Surrogate-model predictions

ML-HSE06 run on monoclinic HfO2 (P21/c), substitutional P on the Hf sublattice beside Al at a Hf site finished: binding energy (positive if they attract) (Al_Hf(-1) + P_Hf(+1) → Al_Hf–P_Hf(0)) = 0.78 eV
ML-predicted HSE06 run on wurtzite ZnO, Br on O's site next to Ca on Zn's site finished: binding energy (positive if they attract) (Br_O(+1) + Ca_Zn(0) → Br_O–Ca_Zn(+1)) = -0.1 eV
ML-predicted HSE06 run on beta-Ga2O3 (C2/m), Mo on the Ga sublattice as a nearest neighbour of the As-on-Ga substitution finished: binding energy at E_F = the conduction band's bottom = 0.1 eV
ML-estimated HSE06 run on cubic ZnS, Mg on the Zn sublattice with interstitial N as its nearest neighbour finished: binding energy at E_F = the valence band's top = 0.27 eV
ML-estimated HSE06 run on beta-Si3N4, Br_N-Sn_Si complex finished: binding energy (positive if they attract) (between neutral defects) = 1.89 eV
ML-estimated HSE06 run on 4H-SiC (P63mc), Sn substituting for C next to W in place of one C atom finished: binding energy (attraction positive) for Sn_C(0) + W_C(+2) → Sn_C–W_C(+2) = 0.15 eV
ML-estimated HSE06 run on α-Al2O3, Ag on the Al sublattice adjacent to Ti at a site normally held by Al finished: binding energy (positive if they attract) (Fermi level at the conduction band's bottom) = -0.71 eV
ML-estimated HSE06 run on diamond cubic Si, Si_i interstitial beside carbon on the silicon site finished: pair binding energy (C_Si(0) + Si_i(-1) → C_Si–Si_i(-1)) = 1.48 eV
ML-predicted HSE06 run on monoclinic ZrO2, C on O's site next to Fe on Zr's site finished: binding energy of the complex formed via C_O(-2) + Fe_Zr(-1) → C_O–Fe_Zr(-3) = -0.2 eV
ML-HSE06 run on fluorite CeO2, substitutional C on the O sublattice next to Ni at a Ce site finished: reaction energy gain for C_O(-2) + Ni_Ce(-2) → C_O–Ni_Ce(-4) = 0.31 eV
ML-predicted HSE06 run on crystalline InGaZnO4, with Ga and Zn ordered in rows, scandium at a gallium site next to scandium on the gallium site finished: binding energy (positive if they attract) (between neutral defects) = 0.05 eV
estimated HSE06 run on SiGe, ordered as zinc blende (the real alloy is random), complex of interstitial Li and N at a site normally held by Ge at nearest-neighbour separation finished: charge-neutral pair binding energy = 1.33 eV
surrogate HSE06 run on h-BN, 1NN complex of substitutional Sn on the B site with Ga on the N sublattice finished: neutral-state association energy = 3.06 eV
ML-predicted HSE06 run on α-quartz SiO2 (P3221), Be at an interstitial site in the first coordination shell of the Sn_Si substitutional defect finished: pair binding energy (Sn_Si(0) + Be_i(0) → Sn_Si–Be_i(0)) = 2.16 eV
surrogate HSE06 run on HfZrO4 (Pc), 1NN complex of one B atom in place of a host Zr atom with In occupying one Zr site, an ordered alloy finished: binding energy with pair and constituents neutral = 1.1 eV
ML-estimated HSE06 run on hexagonal GaN, V_Ga-Na_i complex finished: complex binding energy for total charge -1 = 2.48 eV
surrogate HSE06 run on zinc-blende GaAs, Be-on-Ga substitution adjacent to an extra Fe atom between lattice sites finished: defect-pair binding energy for Be_Ga(-1) + Fe_i(0) → Be_Ga–Fe_i(-1) = 0.15 eV
ML-HSE06 run on germanium, Cl_i interstitial next to an extra, interstitial lithium atom finished: energy released by the reaction Cl_i(0) + Li_i(+1) + e⁻ → Cl_i–Li_i(0) = 0.46 eV
estimated HSE06 run on w-AlN, vacancy of Al next to interstitial C finished: reaction energy gain for v_Al(0) + C_i(+1) → v_Al–C_i(+1) = 5.99 eV
estimated HSE06 run on In0.5Ga0.5As, with In and Ga in alternate (001) planes (the real alloy is mostly random), Be_Ga substitution next to Zn at a Ga site finished: E_B (neutral) = -0.29 eV
ML-estimated HSE06 run on rutile GeO2, La on Ge's site next to Sb on Ge's site finished: neutral complex dissociation energy = 3.35 eV